BaAl2O4 [P6322] was studied in ML-DFT-r2SCAN, where its bulk elastic modulus equals 98 GPa.
trigonal Y₂InF₉ [P-3m1] was studied in ML-DFT-r2SCAN, where its bulk elastic modulus equals 89 GPa.
triclinic KUH₈C₆S₆O₂ [P-1] was studied in ML-DFT-r2SCAN, where its bulk elastic modulus equals 10.4 GPa.
tetragonal InSn₃Te₄ [P4/mmm] was studied in ML-r2SCAN+rVV10, where its bulk elastic modulus equals 45.3 GPa.
tetragonal CsAu₉Pd₁₆ [P4/mmm] was studied in ML-r2SCAN+rVV10, where its bulk elastic modulus equals 118 GPa.
Within ML-DFT-r2SCAN, LaCuBi [P-62m] is found to have a bulk elastic modulus of 64 GPa.
Within ML-r2SCAN+U, monoclinic Mg₃O₅ [C2/c] is found to have a bulk elastic modulus of 125 GPa.
tetragonal TaV₈ [I4/mmm] was studied in ML-DFT-r2SCAN, where its bulk elastic modulus equals 154 GPa.